Neural-network predictions for known or invented materials:

La6V3Ni4Ge8Ir7 (P4/nmm) / ML-r²SCAN / plasma frequency: 1.94 eV